Surrogate-model predictions

* orthorhombic ScSi(111) grown on cubic Ge(110): ML-predicted r²SCAN+rVV10 (remark: this method failed a lab check: work of separation) work of separation per unit area 1.89 J m-2
* cubic CoSi(100) grown on tetragonal SrGa$_{4}$(103): ML-predicted r²SCAN+rVV10 work of separation per unit area 2.25 J m-2